## GaPa4Se3 (P2/c)
ML-r2SCAN results
formation energy: -1.1 eV/atom

## La4Rh2Pd (I-42d)
ML-r2SCAN results
estimated band gap: 0.0 eV

## Ca5Pb3O11 (P-1)
ML-r2SCAN results
mean lattice thermal conductivity with one isotope of each element at 300 K by the Boltzmann equation in r2SCAN: 2.7 W/(m K)

## MgZnSi2O6 orthopyroxene
ML-r2SCAN results
electron effective mass: 0.4 m_e

## NaPaO3 (R3c)
ML-r2SCAN results
static dielectric constant: 19

## GeSCl2 (Pnna)
ML-HSE06 results
estimated band gap: 4.2 eV

## amorphous Fe37Co52B11
ML-r2SCAN results
remark: a learned potential made the glass
density: 8.1 g/cm³

## Y11Mn9Ni5Sb (R-3m), (11-20) surface
ML-r2SCAN results
work function: 3.2 eV

## interface of In0.3125Ga0.6875As0.0625Sb0.9375 with In0.125Ga0.875As0.1875Sb0.8125, strained to GaAs (001)
ML-HSE06 + SOC results
remark: this method failed a lab check
hole barrier from the first layer into the second: 0.2 eV

## P63/mcm Ti5Si3(10-10) on R-3c AlF3(11-20)
ML-r2SCAN+rVV10 results
remark: this method failed a lab check
work of separation: 1.5 J/m²

## TaC(100)–BiOBr monolayer interface
ML-r2SCAN+rVV10 with HSE06 band edges results
remark: this method failed a lab check
electron barrier: -0.6 eV

## Rb2TeN3 (I-4m2), carbon substitutional on nitrogen
ML-r2SCAN+rVV10 with HSE06 band edges results
remark: further charges may be stable
transition level above valence band (0/-1): 1.3 eV

## amorphous 57.1WO3-14.3B2O3-28.6SrO (mol%)
ML-r2SCAN+rVV10 results
remark: a learned potential made the glass
density: 5.0 g/cm³

## amorphous SiO2–HfO2 dielectric stack incorporating a layer of Ag–Sc–O with cation fractions of 50% Ag and 50% Sc
ML-r2SCAN results
remark: a learned potential made the glass; this method failed a lab check; the HfO2 is largely crystalline
threshold shift: -0.74 V

## RbKRuF6 (Cm)
ML-r2SCAN results
estimated band gap: 0.7 eV

## Nb (Im-3m), dilute Ag solute
ML-r2SCAN results
heat of solution from its element: 0.7 eV